Surrogate-model predictions

Migration of the Ba interstitial in wurtzite beryllia (P6₃mc) (2+ charge state) was studied in ML-predicted r²SCAN, where its migration barrier equals 1.69 eV. Diffusion of Si-site Mg via Si vacancies in diamond-cubic elemental silicon (Fd3̄m) (2- charge state) was studied in estimated r²SCAN, where its migration barrier equals 1.82 eV. Within ML-estimated HSE06, the Mn–Na complex (Mn_Ga–Na_Ga) in indium gallium zinc oxide (P2/m) (alloy with ordered site occupancy) (remark: shallow levels aren't counted) is found to have a transition level above valence band (0/-1) of 1.13 eV. Within ML-estimated HSE06, the Mg–Na complex (Mg_Hf–Na_Hf) in monoclinic hafnium dioxide (P2₁/c) is found to have a binding energy (positive if they attract) (Mg_Hf(-2) + Na_Hf(-3) → Mg_Hf–Na_Hf(-5)) of -1.1 eV. The Al–Si complex (Al_In–Si_O) in bixbyite indium sesquioxide was studied in ML-HSE06 (remark: shallow levels aren't counted), where its transition level below conduction band (+6/+4) equals 1.19 eV. The La–Zr complex (La_B–Zr_B) in hexagonal boron nitride was studied in estimated HSE06, where its binding energy (positive if they attract) (La_B(0) + Zr_B(-1) → La_B–Zr_B(-1)) equals 1.21 eV. The Fe–Na complex (Feᵢ–Naᵢ) in quartz (silicon dioxide) (P3₂21) was studied in surrogate HSE06 (remark: shallow levels aren't counted), where its transition level below conduction band (+2/+1) equals 4.66 eV. Migration of the Cr interstitial in wurtzite zinc(II) oxide (P6₃mc) (1+ charge state) was studied in ML-estimated r²SCAN, where its migration barrier equals 0.68 eV. N migration by the interstitial mechanism in GaP (F-43m) (zinc-blende, charge -1) was studied in estimated r²SCAN, where its migration barrier equals 1.45 eV. Within ML-estimated HSE06, a vacancy of Si next to interstitial Cr in 4H-SiC (P63mc) (remark: shallow levels aren't counted) is found to have a transition level below conduction band (-1/-2) of 0.81 eV. Re on Sn's site next to interstitial Cr in rutile SnO2 was studied in ML-predicted HSE06, where its binding energy (positive if they attract) (Re_Sn(+3) + Cr_i(+3) → Re_Sn–Cr_i(+6)) equals -2.72 eV. Within ML-estimated r²SCAN, migration of the Pd interstitial in zinc blende gallium(III) arsenide (F4̄3m) (1+ charge state) is found to have a migration barrier of 0.29 eV. Se on N's site next to a vacancy of Ga in wurtzite GaN (P63mc) was studied in ML-estimated HSE06 (remark: shallow levels aren't counted), where its transition level above valence band (-1/-2) equals 1.99 eV. The In–In complex (In_Al–In_Al) in alpha-aluminium oxide (R3̄c) was studied in estimated HSE06, where its binding energy (positive if they attract) (In_Al(-2) + In_Al(0) → In_Al–In_Al(-2)) equals 0.45 eV. Within estimated HSE06, Se on N's site next to Zn on Al's site in wurtzite AlN (P63mc) is found to have a binding energy (positive if they attract) (Se_N(+3) + Zn_Al(+1) → Se_N–Zn_Al(+4)) of 1.75 eV. Diffusion of N-site W via N vacancies in rock salt titanium mononitride (Fm3̄m) was studied in ML-estimated r²SCAN, where its migration barrier equals 3.82 eV. Within estimated HSE06, the Ti–Na complex (Ti_B–Naᵢ) in c-boron monoarsenide (remark: shallow levels aren't counted) is found to have a transition level above valence band (+2/+1) of 0.56 eV. Within ML-predicted r²SCAN, migration of the Be interstitial in zinc blende cadmium(II) telluride (F4̄3m) (2+ charge state) is found to have a migration barrier of 0.61 eV. Within estimated HSE06, the B–C complex (B_Si–C_Si) in beta-trisilicon tetranitride is found to have a binding energy (positive if they attract) (Fermi level at the conduction band's bottom) of -1.35 eV. Within surrogate HSE06, the C–Mn complex (C_O–Mn_La) in hexagonal lanthanum(III) oxide (P3̄m1) is found to have a binding energy (positive if they attract) (Fermi level at the conduction band's bottom) of -0.26 eV. The C–In complex (C_Zn–In_Zn) in zinc blende ZnSe (F4̄3m) was studied in ML-HSE06, where its binding energy (positive if they attract) (between neutral defects) equals 0.83 eV. Within ML-HSE06, the N–Ta complex (N_O–Ta_Hf) in hafnium orthosilicate (I4₁/amd) is found to have a binding energy (positive if they attract) (N_O(0) + Ta_Hf(+1) → N_O–Ta_Hf(+1)) of 0.21 eV. Within estimated HSE06, the Hf–Li complex (Hf_Y–Liᵢ) in cubic yttrium(III) oxide is found to have a binding energy (positive if they attract) (between neutral defects) of 0.47 eV. Within ML-predicted HSE06, the S–Ni complex (S_O–Niᵢ) in m-zirconium oxide (remark: shallow levels aren't counted) is found to have a transition level above valence band (+2/+1) of 2.34 eV. The vacancy–Cr complex (V_Sc–Crᵢ) in C-type scandium(III) oxide was studied in ML-predicted HSE06, where its binding energy (positive if they attract) (between neutral defects) equals 8.44 eV. The P–Ti complex (P_Zr–Ti_Zr) in zircon-type ZrSiO₄ was studied in ML-estimated HSE06, where its binding energy (positive if they attract) (Fermi level at mid-gap) equals 0.19 eV. Within ML-estimated HSE06, the Ga–Ga complex (Ga_W–Ga_W) in 2H-tungsten(IV) selenide (P6₃/mmc) is found to have a binding energy (positive if they attract) (Ga_W(-2) + Ga_W(-1) → Ga_W–Ga_W(-3)) of -0.42 eV. Within ML-predicted HSE06, migration of the As interstitial in diamond-cubic carbon (Fd3̄m) (1- charge state) is found to have a migration barrier of 5 eV. The Ba–W complex (Ba_Ge–W_Ge) in α-quartz germanium oxide (P3₁21) was studied in surrogate HSE06 (remark: shallow levels aren't counted), where its transition level above valence band (+1/0) equals 1.66 eV. Within ML-estimated HSE06, Li on Zr's site next to Ta on Hf's site in HfZrO4 (Pc) (an ordered alloy) is found to have a binding energy (positive if they attract) (Li_Zr(-3) + Ta_Hf(0) → Li_Zr–Ta_Hf(-3)) of 0.2 eV. Within ML-HSE06, the Ta–Cu complex (Ta_Ca–Cuᵢ) in calcium difluoride (Fm3̄m) (remark: shallow levels aren't counted) is found to have a transition level above valence band (-2/-3) of 9.33 eV. Within estimated r²SCAN, diffusion of Zn-site Sb via Zn vacancies in zinc blende ZnTe (F4̄3m) (1+ charge state) is found to have a migration barrier of 1.68 eV.